# A fitted model's guesses for known or invented materials (not calculations)

crystal	space group	method	resistivity times mean free path along worst axis [×10⁻¹⁶ Ω m²]
CrFe3B4	Pmm2	ML-DFT-r2SCAN	17.4
Mg3Ru2PtSn3	P-62m	ML-DFT-r2SCAN	23.1
intermetallic Li₂Al₂Cu₁₅Au	P3̄	ML-DFT-r2SCAN	11.4
La5Al	P4/mmm	ML-DFT-r2SCAN	49.4
BaIn2SnTe4	P-421c	ML-r²SCAN+rVV10	257
intermetallic Sc₄Al₅Cu	P4/mmm	ML-DFT-r2SCAN	35.2
TmRhGe	P6/mmm	ML-DFT-r2SCAN	23.5
Y₄TeSeS₂	P2/m	ML-DFT-r2SCAN	69
intermetallic Hf₃Ga₂Ir₇Au₉	Cm	ML-DFT-r2SCAN	47.3
intermetallic Sc₃Ba₄Zn	R3̄m	ML-DFT-r2SCAN	61
bismuth indium oxide (Bi₂InO₆)	P4₂/mnm	ML-DFT-r2SCAN	51
intermetallic Ca₂MgAg₃Rh₄	P4̄m2	ML-DFT-r2SCAN	28.8
Hf6F	Cmcm	ML-DFT-r2SCAN	35.1
intermetallic Sc₃MnZn₂Ni₆	P4/mmm	ML-DFT-r2SCAN	16.1
zirconium nickel germanide (Zr₃Ni₂Ge₃)	Cmcm	ML-DFT-r2SCAN	24.2
Sr6YN	C2/m	ML-r²SCAN+rVV10	59
intermetallic BaPtAl₂	Pnma	ML-DFT-r2SCAN	72
intermetallic SrPtCu₃	Cmcm	ML-DFT-r2SCAN	25.0
Ce (cerium)	P6₃/mmc	ML-DFT-r2SCAN	12.3
intermetallic ScRh₂Ga₉	I4/m	ML-DFT-r2SCAN	27.0
intermetallic La₅Mg	P4/mmm	ML-DFT-r2SCAN	41.7
BaNbVIn₅Fe₂	R3m	ML-DFT-r2SCAN	90
Ba₂Sc₂Sb₂O	I4/mmm	ML-DFT-r2SCAN	74
intermetallic Mn₂RhIr	I4/mmm	ML-DFT-r2SCAN	14.6
vanadium lead sulfide (V₃Pb₂S₉)	R3̄	ML-DFT-r2SCAN	169
intermetallic CrIr₂Ag	C2/m	ML-DFT-r2SCAN	29.1
Ni2CuCd8	R-3m	ML-DFT-r2SCAN	13.2
intermetallic La₂Sn₆Zn₃	P6̄2m	ML-DFT-r2SCAN	46.5
Pd6AlSb2	P-62m	ML-DFT-r2SCAN	27.2
intermetallic MgTaCu₂	P4/mmm	ML-DFT-r2SCAN	13.7
nickel aluminum silicide (NiAl₆Si₂)	P6̄2m	ML-DFT-r2SCAN	17.8
Sc₂Hf₄Si₃C₃	C2/c	ML-DFT-r2SCAN	38.3